Estimates, from a fitted model

# ML-estimated Vickers hardness [GPa]; ML-estimated energy of formation [eV per atom]; ML-estimated maximum zone-centre phonon frequency [cm⁻¹]; ML-estimated volume per atom [Å³/atom]; ML-estimated modulus of compression [GPa]
Ge23Na4, 3.74, -0.02, 280, 22.3, 58
PSb2O5, 3.31, -1.90, 1100, 15.36, 28.5
CaCoSn, 4.07, -0.39, 240, 21.8, 53
Li6Dy3AsSe6S3, 2.19, -1.59, 390, 21.0, 46.1
B2Hf0.41Nb0.59 (#191), 20.1, -0.88, 830, 9.21, 274
Mn7GeO12, 10.1, -2.03, 690, 10.29, 174
MnGa2.56Co0.44 (#225), 4.60, -0.24, 270, 14.33, 105
MgTi2V2O10, 7.6, -2.85, 950, 12.15, 108